| crystal | functional | remark | dens. [g cm⁻³] |
|---|---|---|---|
| a-Hf–Al–O–N (19.7 at.% Hf, 18.2 at.% Al, 52.8 at.% O and 9.3 at.% N) | ML-r2SCAN+rVV10 | a learned potential made the glass | 7.09 |
| a-Hf17.6La7.3Zr6.6Si3.1O65.5 | ML-r2SCAN+rVV10 | a learned potential made the glass | 7.38 |
| amorphous Ti84Ca10Nb6 oxide | ML-r2SCAN+rVV10 | a learned potential made the glass | 3.91 |
| amorphous Sn50Ge39Ta6Zn5 oxide | ML-r2SCAN+rVV10 | a learned potential made the glass | 5.72 |
| a-Ti–Ba–O–N (28.7 at.% Ti, 10.6 at.% Ba, 46.1 at.% O and 14.6 at.% N) | ML-r2SCAN+rVV10 | a learned potential made the glass | 4.51 |
| a-Ta20.4Ti9.6O70.1 | ML-r2SCAN+rVV10 | a learned potential made the glass | 6.63 |
| NiSiBP metallic glass (atomic ratio Ni:Si:B:P = 65:14:15:6) | ML-r²SCAN | a learned potential made the glass | 7.46 |
| amorphous La41N37W22 | ML-r²SCAN | a learned potential made the glass | 8.54 |
| amorphous Co63Zr25Fe12 | ML-r²SCAN | a learned potential made the glass | 8.03 |
| a-W–P–O–N (17.3 at.% W, 11.5 at.% P, 51.9 at.% O and 19.2 at.% N) | ML-r2SCAN+rVV10 | a learned potential made the glass | 5.69 |
| a-Al24.3Zr6.4Hf5.6Si1.1O62.6 | ML-r2SCAN+rVV10 | a learned potential made the glass | 4.78 |
| a-GeAsSbSe (atomic ratio Ge:As:Sb:Se = 9:33:5:53) | ML-r2SCAN+rVV10 | a learned potential made the glass | 4.47 |